AgIn6N [P4/mmm] by ML-r2SCAN meta-GGA → plasma energy ħω_p 5.68 eV
AlNi4P3Y2 [P-4m2] by ML-r2SCAN meta-GGA → plasma energy ħω_p 4.03 eV
Al3As2Pt3Sc2Sn2 [P21/c] by ML-r2SCAN meta-GGA → plasma energy ħω_p 3.28 eV
AlBBe [F-43m] by ML-r2SCAN meta-GGA → plasma energy ħω_p 3.34 eV
Mg5Sr4Y [P4/mmm] by ML-r2SCAN meta-GGA → plasma energy ħω_p 3.76 eV
AlBa3Ga8 [P3m1] by ML-r2SCAN meta-GGA → plasma energy ħω_p 3.83 eV
Mg7Mn2Zn2 [Immm] by ML-r2SCAN meta-GGA → plasma energy ħω_p 4.01 eV
BiNi6S6 [Cm] by ML-r2SCAN meta-GGA → plasma energy ħω_p 1.75 eV
Bi4CoPd2 [C2/m] by ML-r2SCAN meta-GGA → plasma energy ħω_p 4.14 eV
Fe2V [I4/mmm] by ML-r2SCAN meta-GGA → plasma energy ħω_p 4.80 eV
BaPdSbSi2 [I4mm] by ML-r2SCAN meta-GGA → plasma energy ħω_p 4.42 eV
GeTe8Ti4 [R-3m] by ML-r2SCAN meta-GGA → plasma energy ħω_p 1.83 eV